Machine-learning estimates, not calculations

Calculations on Pm-3m HoHg(110) on Fm-3m Ni(100) with ML-predicted r2SCAN+rVV10 yield an ideal work of separation of 3.27 J m-2.

Calculations on SrPd5 (10-10) [P6/mmm]/CoSi2 (110) [Fm-3m] with ML-predicted r2SCAN+rVV10 yield an ideal work of separation of 4.02 J m-2.